# Neural-network predictions for possibly hypothetical materials

ML-r2SCAN+rVV10 predicts that BrInTe (102) (P2₁2₁2₁) has a surface energy of 0.32 J/m2.
ML-HSE06 + spin-orbit coupling gives the junction between Zn₀.₄₃₇₅Cd₀.₅₆₂₅Se and In₀.₄₃₇₅Ga₀.₅₆₂₅As₀.₉₃₇₅P₀.₀₆₂₅ on InP(001) (remark: this method failed a lab check) a conduction-band edge of In₀.₄₃₇₅Ga₀.₅₆₂₅As₀.₉₃₇₅P₀.₀₆₂₅ above that of Zn₀.₄₃₇₅Cd₀.₅₆₂₅Se of -0.17 eV.
ML-r2SCAN+U predicts that CoMnNiO₄ (210) (P4₃22) has a valence band maximum below the vacuum level of 5.39 eV.
ML-r2SCAN meta-GGA predicts that Ba₄NaO₁₂Te₂Tl₃ (C2/m) has an effective mass of holes of 1.38 m_0.
ML-r2SCAN+U+rVV10 and HSE06 gives NH4FeCl3 (P1) a total (electronic + ionic) dielectric constant of 7.0.
ML-r2SCAN+rVV10 predicts that the Ni₂SbTe₂ homobilayer (remark: this method failed a lab check) has an interlayer separation energy of 0.423 J/m2.
ML-HSE06 hybrid DFT predicts that a-Si₀.₄₆La₀.₂₉Y₀.₂₅O₁.₇₃ (remark: a learned potential made the glass) has an estimated bandgap with tail states of 5.69 eV.
ML-r2SCAN meta-GGA predicts that a-SiO₂/a-HfO₂ (oxide layer: 75% W + 25% Ca) (remark: a learned potential made the glass; this method failed a lab check; the HfO2 is largely crystalline) has a gate threshold voltage shift of -0.373 V.
ML-r2SCAN+rVV10 gives Rb₁₀SeTe₄ (110) (I4/m) a valence band maximum below the vacuum level of 3.31 eV.
ML-r2SCAN meta-GGA predicts that Ta₃Zr (Cmmm) has an ω_p of 6.52 eV.
ML-r2SCAN+rVV10 predicts that the neutral iron vacancy in copper iron selenide (P4̄m2) (Fe-rich) has a defect formation enthalpy ΔH_f of 1.87 eV.
ML-r2SCAN meta-GGA gives the neutral tungsten vacancy in B₄W₃ (Immm) (W-rich) a defect formation enthalpy ΔH_f of 0.05 eV.
ML-r2SCAN+U predicts that BaO₁₁Ti₆ (Cmc2₁) (T = 300 K) has an isotopically pure lattice thermal conductivity of 3.9 W/(m·K).
ML-HSE06 + spin-orbit coupling predicts that the junction between In₀.₁₂₅Ga₀.₈₇₅As and In₀.₁₂₅Al₀.₈₇₅As on In₀.₃₇₅Ga₀.₆₂₅As(001) (remark: this method failed a lab check) has a valence-band edge of In₀.₁₂₅Ga₀.₈₇₅As above that of In₀.₁₂₅Al₀.₈₇₅As of 0.49 eV.
ML-r2SCAN+rVV10 gives Ge₂LiN₃ (110) (Cmc2₁) a valence band maximum below the vacuum level of 5.96 eV.
ML-r2SCAN+rVV10 gives lead(111) on top of hafnium monosilicide (111) (remark: this method failed a lab check) a work of separation (WoS) of 1.38 J/m2.
ML-r2SCAN+rVV10 predicts that amorphous Y77Zr16Al7 oxide (remark: a learned potential made the glass) has a formation energy E_f of -3.77 eV per atom.
ML-r2SCAN meta-GGA gives a-Ag₀.₂₇Sb₀.₃Se₀.₄₃ (remark: a learned potential made the glass) a zero-frequency dielectric constant of 28.1.
an ML model of a dielectric-dependent hybrid + spin-orbit coupling predicts that the junction between β-AlIn₀.₅Ga₀.₅O₃ and β-Al₁.₅In₀.₂₅Ga₀.₂₅O₃ on β-Ga₂O₃(010) (remark: this method failed a lab check) has a valence-band edge of β-AlIn₀.₅Ga₀.₅O₃ above that of β-Al₁.₅In₀.₂₅Ga₀.₂₅O₃ of 0.13 eV.
ML-HSE06 hybrid DFT gives the oxygen vacancy in BCu₂GaO₄ (I4̄) (remark: further charges may be stable) a (0/-) charge transition level above the VBM of 1.69 eV.
ML-r2SCAN meta-GGA gives a neutral Y vacancy in Y6Ag5 (Immm) (Y-rich) a defect formation enthalpy ΔH_f of 1.62 eV.
ML-r2SCAN+U and HSE06 gives CoPtTeO6 (P-31c) a total (electronic + ionic) dielectric constant of 10.1.
ML-r2SCAN+rVV10 gives Mn3RuSb4 (P-3m1) a shear modulus of 42.8 GPa.
ML-r2SCAN+rVV10 predicts that amorphous Ge29As34Sb7Se30 (remark: a learned potential made the glass) has a material density of 4.87 g/cm3.